{"compound": "MnCoCuSe3", "space_group": "R3m", "method": "ML-r2SCAN+rVV10", "bulk modulus [GPa]": 51.9}
{"compound": "ZrGe₇O₁₆", "space_group": "#1", "system": "(11̄0)-oriented surface", "method": "ML-DFT-r2SCAN", "surface energy [J/m²]": 0.94}
{"compound": "Pd(111)–Li₂CO₃(001) interface", "method": "ML-r2SCAN+rVV10", "remark": "this method failed a lab check", "work of separation [J/m²]": 0.53}
{"compound": "amorphous SiLaON (33.1 at.% Si, 2.9 at.% La, 51.2 at.% O and 12.8 at.% N)", "method": "ML-DFT-HSE06", "remark": "a learned potential made the glass", "estimated gap with tail states [eV]": 4.69}